Estimates for ideal, clean interfaces

Fm-3m YH2(111) on Imma BaAg2(112)
functional: estimated r²SCAN+rVV10
work of interfacial separation: 1.03 J/m2